Estimates for ideal, clean interfaces

{"formula": "P6/mmm LaGa2(10-12) on P42/ncm AuI(001)", "xc": "surrogate r²SCAN+rVV10", "remark": "this method failed a lab check: work of separation", "work of separation [J/m²]": 1.37}
{"formula": "lanthanum zirconate (110) on top of Cu3VS4 (110)", "xc": "surrogate r²SCAN+rVV10", "work of separation [J/m²]": 0.77}
{"formula": "SrGa4 (103) on top of Pd3Te2 (010)", "xc": "surrogate r²SCAN+rVV10", "work of separation [J/m²]": 1.82}
{"formula": "TiGa3 (112) on top of hafnium dodecaboride (110)", "xc": "surrogate r²SCAN+rVV10", "work of separation [J/m²]": 3.28}
{"formula": "Si-ended pentatungsten trisilicide (110)–indium (101) interface", "xc": "surrogate r²SCAN+rVV10", "remark": "this method has passed no lab check, and failed one on pairs that react", "work of separation [J/m²]": 1.46}
{"formula": "I4/mcm Mo5Ge3(110) on I4/m Nb5Se4(100)", "xc": "surrogate r²SCAN+rVV10", "work of separation [J/m²]": 1.41}
{"formula": "C2/m Ni3Sn4(100) on P-3m1 PdTe2(0001)", "xc": "surrogate r²SCAN+rVV10", "work of separation [J/m²]": 1.72}
{"formula": "iron diarsenide (010) on top of magnesium germanium phosphide (100)", "xc": "surrogate r²SCAN+rVV10", "work of separation [J/m²]": 1.2}
{"formula": "ferroelectric orthorhombic hafnium oxide (110) on top of calcium pyroniobate (110)", "xc": "surrogate r²SCAN+rVV10", "work of separation [J/m²]": 1.68}
{"formula": "TmIn3 (111) on top of BaMoO3 (111)", "xc": "surrogate r²SCAN+rVV10", "work of separation [J/m²]": 2.28}
{"formula": "NbIr3 (111) on top of indium antimonide (111)A", "xc": "surrogate r²SCAN+rVV10", "remark": "this method failed a lab check: work of separation", "work of separation [J/m²]": 2.41}
{"formula": "beryllium fluoride (10-11) on top of cadmium telluride (110)", "xc": "surrogate r²SCAN+rVV10", "work of separation [J/m²]": 0.46}
{"formula": "polar orthorhombic hafnia-structured zirconia (110)–Pt3Sn (111) interface", "xc": "surrogate r²SCAN+rVV10", "remark": "this method failed a lab check: a work of adhesion's change between two substrates", "work of separation [J/m²]": 1.47}
{"formula": "tantalum borate (110) on top of Bi2TeO6 (110)", "xc": "surrogate r²SCAN+rVV10", "work of separation [J/m²]": 1.59}
{"formula": "platinum (111) on top of trigonal silica (10-11)", "xc": "surrogate r²SCAN+rVV10", "remark": "this method failed a lab check: work of separation", "work of separation [J/m²]": 2.04}
{"formula": "silver subfluoride (01-11) on top of thallium (10-10)", "xc": "surrogate r²SCAN+rVV10", "work of separation [J/m²]": 1.1}